{"formula": "CaMnTe2", "sg": "P-4m2", "case": "at 300 K", "xc": "ML-r²SCAN", "Γ_4ph as a percentage of Γ_total for heat-carrying phonons": 21.5}
{"formula": "SrHfGe2S7", "sg": "P-1", "xc": "ML-r²SCAN", "gap to the next-higher conduction band [eV]": 0.11}
{"formula": "K2HfSeS2", "sg": "Cmcm", "xc": "ML-r2SCAN+rVV10 and r2SCAN", "E_bind of the hole polaron [meV]": 83}
{"formula": "RhPt6Cu5", "sg": "Immm", "xc": "ML-r²SCAN", "ε2^inter(0.5 eV)": 141}